* In0.1875Ga0.8125As0.25Sb0.75/In0.4375Ga0.5625As0.75Sb0.25 on AlAs0.8125Sb0.1875(001): ML-HSE06+SOC (remark: this method failed a lab check) E_c(second layer) - E_c(first layer) -0.4 eV
* InAs0.3125P0.6875/In0.9375Ga0.0625P on GaAs0.75Sb0.25(001): ML-HSE06+SOC (remark: this method failed a lab check) E_c(second layer) - E_c(first layer) 0.2 eV
* Zn₀.₀₆₂₅Cd₀.₉₃₇₅S/Zn₀.₅₆₂₅Cd₀.₁₈₇₅Mg₀.₂₅Se interface grown on InP(001): ML-HSE06+SOC (remark: this method failed a lab check) E_c(second layer) - E_c(first layer) 0.5 eV
* Al₀.₃₁₂₅Ga₀.₆₈₇₅As₀.₃₁₂₅Sb₀.₆₈₇₅/Hg₀.₆₈₇₅Mg₀.₃₁₂₅S₀.₆₈₇₅Se₀.₃₁₂₅ interface grown on InAs(110): ML-HSE06+SOC (remark: this method failed a lab check) E_c(second layer) - E_c(first layer) -1.0 eV
* In₀.₆₂₅Ga₀.₃₇₅As₀.₅₆₂₅P₀.₄₃₇₅/In₀.₉₃₇₅Al₀.₀₆₂₅As interface grown on AlAs₀.₅₅Sb₀.₄₅(001): ML-HSE06+SOC (remark: this method failed a lab check) E_c(second layer) - E_c(first layer) -0.2 eV
* Zn₀.₁₈₇₅Mg₀.₈₁₂₅Te/Zn₀.₁₈₇₅Mg₀.₈₁₂₅Se₀.₂₅Te₀.₇₅ interface grown on CdTe(001): ML-HSE06+SOC (remark: this method failed a lab check) E_c(second layer) - E_c(first layer) -0.2 eV
* Cd₀.₀₆₂₅Zn₀.₉₃₇₅O/aluminum nitride interface grown on Al₀.₂₅Ga₀.₇₅N(0001): ML-HSE06+SOC (remark: this method failed a lab check) E_c(second layer) - E_c(first layer) 1.7 eV
* In₀.₈₁₂₅Al₀.₁₈₇₅As₀.₈₁₂₅P₀.₁₈₇₅/In₀.₉₃₇₅Ga₀.₀₆₂₅As₀.₁₈₇₅P₀.₈₁₂₅ interface grown on AlAs₀.₈₇₅Sb₀.₁₂₅(001): ML-HSE06+SOC (remark: this method failed a lab check) E_c(second layer) - E_c(first layer) 0.0 eV
* gallium arsenide/In₀.₂₅Al₀.₇₅As₀.₈₁₂₅Sb₀.₁₈₇₅ interface grown on GaSb(001): ML-HSE06+SOC (remark: this method failed a lab check) E_c(second layer) - E_c(first layer) 0.8 eV
* Zn0.3125Cd0.6875Te/Cd0.75Mg0.25Te on CdTe(110): ML-HSE06+SOC (remark: this method failed a lab check) E_c(second layer) - E_c(first layer) 0.2 eV
* Al₀.₁₈₇₅Ga₀.₈₁₂₅As/Si₀.₇₅Ge₀.₂₅ interface grown on Ge(110): ML-HSE06+SOC (remark: this method failed a lab check) E_c(second layer) - E_c(first layer) -0.4 eV
* Si₀.₅₉₃₇₅Ge₀.₂₈₁₂₅Sn₀.₁₂₅/Si₀.₈₄₃₇₅Ge₀.₁₅₆₂₅ interface grown on Si₀.₈₇₅Ge₀.₁₂₅(001): ML-HSE06+SOC (remark: this method failed a lab check) E_c(second layer) - E_c(first layer) 0.0 eV
* Hg0.4375Cd0.5625S/Al0.3125Ga0.6875As on GaAs(001): ML-HSE06+SOC (remark: this method failed a lab check) E_c(second layer) - E_c(first layer) 1.3 eV
* indium arsenide/Zn₀.₂₅Cd₀.₃₁₂₅Mg₀.₄₃₇₅Se interface grown on InP(001): ML-HSE06+SOC (remark: this method failed a lab check) E_c(second layer) - E_c(first layer) 0.8 eV
* gallium nitride/In₀.₁₈₇₅Al₀.₄₃₇₅Ga₀.₃₇₅N interface grown on In₀.₁₈₇₅Ga₀.₈₁₂₅N(0001): ML-HSE06+SOC (remark: this method failed a lab check) E_c(second layer) - E_c(first layer) 0.0 eV
* In₀.₅Al₀.₅As₀.₂₅P₀.₇₅/Zn₀.₃₇₅Cd₀.₆₂₅S₀.₄₃₇₅Se₀.₅₆₂₅ interface grown on GaAs(001): ML-HSE06+SOC (remark: this method failed a lab check) E_c(second layer) - E_c(first layer) -0.7 eV